In3Al5As8 [P-4] by ML-HSE06 with spin-orbit coupling -> predicted band-gap energy 1.80 eV
amorphous Hf67Ge33 oxynitride with 47% N by ML-r²SCAN+rVV10 (remark: a learned potential made the glass) -> density 8.41 g cm⁻³
MgBe$_{4}$CdS$_{8}$ [C2, no. 5] by ML-r²SCAN+rVV10 -> predicted band-gap energy 2.32 eV
β-Al$_{1.25}$In$_{0.5}$Ga$_{0.25}$O$_{3}$/β-Al$_{0.5}$In$_{0.25}$Ga$_{1.25}$O$_{3}$ heterojunction grown on β-Al$_{2}$O$_{3}$(−201) by an ML model of a dielectric-dependent hybrid + spin-orbit coupling (remark: this method failed a lab check) -> conduction band offset ΔE$_{c}$ (positive if lower in β-Al$_{1.25}$In$_{0.5}$Ga$_{0.25}$O$_{3}$) -0.28 eV
Cu$_{2}$CoSi [Pmmn, no. 59] by ML-DFT-r2SCAN -> rigidity modulus 69 GPa
SiO$_{2}$/HfO$_{2}$ (amorphous, oxide dipole layer with Dy/Ta = 75/25) by ML-DFT-r2SCAN (remark: a learned potential made the glass; this method failed a lab check; the HfO2 is largely crystalline) -> threshold voltage shift ΔV$_{th}$ -0.268 V
Cu$_{2}$TiO$_{4}$ [C2/c, no. 15] by ML-r²SCAN+U -> formation energy -1.80 eV atom⁻¹
BiGa2AlS6 [C2/c] by ML-DFT-HSE06 -> predicted band-gap energy 2.55 eV
a-Bi$_{16.8}$Si$_{13.5}$Ti$_{10.7}$O$_{29.5}$N$_{29.5}$ by ML-r²SCAN+rVV10 (remark: a learned potential made the glass) -> formation energy E$_{f}$ -1.71 eV atom⁻¹
CuAlAt$_{4}$ [I-4, no. 82] by ML-HSEsol -> predicted band-gap energy 2.64 eV
Nb23Rh48P [Pm] by ML-DFT-r2SCAN -> rigidity modulus 107 GPa
Tl$_{10}$Ge$_{5}$S$_{12}$O$_{8}$(011) surface [Fmm2, no. 42] by ML-DFT-r2SCAN -> E$_{vac}$ − E$_{VBM}$ 5.38 eV
Ba$_{3}$Cu$_{3}$Sn$_{2}$Pd$_{4}$ [R-3, no. 148] by ML-DFT-r2SCAN -> rigidity modulus 18.2 GPa
tetragonal SnO$_{2}$ (100) with a tetragonal SrHCl (001) overlayer by ML-r²SCAN+rVV10 with HSE06 band edges -> valence band offset ΔE$_{v}$ (positive if lower in SnO$_{2}$) 1.98 eV
Pd$_{3}$Sb [Pmmn, no. 59] by ML-r²SCAN, quasi-harmonic to first order -> r²SCAN orientation-averaged coefficient of linear thermal expansion at room temperature 15.6 ×10⁻⁶ K⁻¹
SrSn$_{0.5}$Ti$_{0.5}$O$_{3}$/KNbO$_{3}$ heterojunction grown on PrScO$_{3}$(001) by an ML model of a dielectric-dependent hybrid + spin-orbit coupling (remark: this method failed a lab check) -> valence band offset ΔE$_{v}$ (positive if lower in KNbO$_{3}$) -0.40 eV